Estimated by a model fitted to DFT

## BaAg5(11-21)/Zn2PN3(100) interface
ML-r²SCAN+rVV10 results
remark: this method failed a lab check: work of separation
work per unit area to separate the interface into two free surfaces: 1.19 J/m2

## HfGe2(021)/ThN(100) interface
ML-r²SCAN+rVV10 results
work per unit area to separate the interface into two free surfaces: 1.97 J/m2

## BaSiF6(11-20)/CsS(101) interface
ML-r²SCAN+rVV10 results
work per unit area to separate the interface into two free surfaces: 0.27 J/m2

## CaBr2(100)/BaS(100) interface
ML-r²SCAN+rVV10 results
work per unit area to separate the interface into two free surfaces: 0.41 J/m2

## Cs2PtC2(10-10)/cubic CdS(110) interface
ML-r²SCAN+rVV10 results
work per unit area to separate the interface into two free surfaces: 0.36 J/m2

## Zr2InN(0001)/TiRe(111) interface
ML-r²SCAN+rVV10 results
work per unit area to separate the interface into two free surfaces: 4.51 J/m2

## Pm-3m Ba3SnO(100) on I4/mmm In(110)
ML-r²SCAN+rVV10 results
work per unit area to separate the interface into two free surfaces: 1.27 J/m2

## FeNi(101)/Cu2SnTe3(101) interface
ML-r²SCAN+rVV10 results
work per unit area to separate the interface into two free surfaces: 1.75 J/m2

## TiB2(0001)/NbAs(001) interface
ML-r²SCAN+rVV10 results
work per unit area to separate the interface into two free surfaces: 5.1 J/m2

## BiOBr(001)/K3OI(100) interface
ML-r²SCAN+rVV10 results
work per unit area to separate the interface into two free surfaces: 0.48 J/m2

## Imm2 Cu2SnTe3(010) on P4/mbm Hf3Si2(100)
ML-r²SCAN+rVV10 results
work per unit area to separate the interface into two free surfaces: 2.04 J/m2

## Ni3S2(10-11)/FeP2(101) interface
ML-r²SCAN+rVV10 results
remark: this method failed a lab check: work of separation
work per unit area to separate the interface into two free surfaces: 2.25 J/m2

## MgAl2O4(110)/Li2AgSb(110) interface
ML-r²SCAN+rVV10 results
work per unit area to separate the interface into two free surfaces: 1.01 J/m2

## Ti3AlN(100)/CdO(100) interface
ML-r²SCAN+rVV10 results
remark: this method failed a lab check: work of separation
work per unit area to separate the interface into two free surfaces: 2.35 J/m2

## Ho(0001)/VTc(100) interface
ML-r²SCAN+rVV10 results
work per unit area to separate the interface into two free surfaces: 4.16 J/m2

## Xe(110)/tetragonal PbTiO3(100) interface
ML-r²SCAN+rVV10 results
work per unit area to separate the interface into two free surfaces: 0.21 J/m2